Properties predicted by machine learning for known or invented materials (not calculations).

Ba2SrAs2 (P-3m1, No. 164); ML-r2SCAN+rVV10; effective hole mass: 0.5 m₀
LiCaGaF6 (P42nm); ML-r2SCAN; effective hole mass: 6 m₀
ZrNb(PO4)3 (R3c); ML-r2SCAN; effective hole mass: 6 m₀
double perovskite Ca2ScTaO6; ML-r2SCAN; effective hole mass: 4 m₀
Fe3GeBi6B3Se19 (Cc); ML-r2SCAN+rVV10; effective hole mass: 4 m₀
SrTb2S4 (Pnma, No. 62); ML-r2SCAN+rVV10; effective hole mass: 1.0 m₀
Sr6PuO8 (Fm-3m, No. 225); ML-r2SCAN; effective hole mass: 8 m₀
Ge2Ta2O7 (Cmc2_1, No. 36); ML-r2SCAN; effective hole mass: 2.3 m₀
Ca2TiWO6 (P-1); ML-r2SCAN+U; effective hole mass: 4 m₀
C12H12ClNO2S3 (C2, No. 5); ML-r2SCAN+rVV10; effective hole mass: 9 m₀
La3AsO6 (Cmc2_1, No. 36); ML-r2SCAN; effective hole mass: 4 m₀
C13H16N4O2 (P-1, No. 2); ML-r2SCAN+rVV10; effective hole mass: 10 m₀
Ba4BiScTi4O15 (Cmmm, No. 65); ML-r2SCAN; effective hole mass: 1.9 m₀
KTlPbBr4 (C2/m); ML-r2SCAN+U+rVV10; effective hole mass: 1.0 m₀
C12H22N6O10 (P-1, No. 2); ML-r2SCAN+rVV10; effective hole mass: 13 m₀
LuSb3Te6 (R-3m, No. 166); ML-HSE06 + SOC; effective hole mass: 0.32 m₀
CsCuBiCl3 (Cmc2_1, No. 36); ML-r2SCAN+rVV10; effective hole mass: 2.1 m₀
NbOF (Pmn2_1, No. 31); ML-r2SCAN+U; effective hole mass: 1.8 m₀
Ra2LaTaO6 (C2/m, No. 12); ML-r2SCAN; effective hole mass: 2.8 m₀
MnFe3In4O12 (Pmma); ML-r2SCAN+U; effective hole mass: 5 m₀
Mg2BeN2 (I4/mmm); ML-r2SCAN; effective hole mass: 1.0 m₀
CsY2Ag3Te5 (Cmcm, No. 63); ML-r2SCAN+rVV10; effective hole mass: 0.4 m₀
Na7SrAl8O15N (P1); ML-r2SCAN; effective hole mass: 12 m₀
La2WO5(O2) (P1, No. 1); ML-r2SCAN; effective hole mass: 7 m₀
C5H5NO3SZn (P2_1/c, No. 14); ML-r2SCAN+rVV10; effective hole mass: 5 m₀
YFeAs3P3O18 (Cc); ML-r2SCAN; effective hole mass: 11 m₀
RbCu2MoF8 (P-1, No. 2); ML-r2SCAN+U; effective hole mass: 10 m₀
C2H12N6O8Se2Zn (I-42d); ML-r2SCAN+rVV10; effective hole mass: 14 m₀
AcTaO4 (P2/c, No. 13); ML-r2SCAN+rVV10; effective hole mass: 2.3 m₀
ICl (Cmcm); ML-r2SCAN+rVV10; effective hole mass: 1.3 m₀
Ba6H4I2N2MnO (P2/c); ML-r2SCAN+rVV10; effective hole mass: 12 m₀
SrSb2Te4 (Pnma, No. 62); ML-HSE06 with spin-orbit coupling where it matters, averaged at 300 K, over all directions; HSE06 mean hole effective mass mh*: 0.5 m₀